Surrogate-model predictions

| Crystal | System | Theory | Binding energy (positive if they attract) (C_O(-2) + Ni_Hf(-3) → C_O–Ni_Hf(-5)) [eV] |
|---|---|---|---|
| polar orthorhombic HfO2 | substitutional C on the O site adjacent to Ni on the Hf sublattice | ML-estimated HSE06 | -0.69 |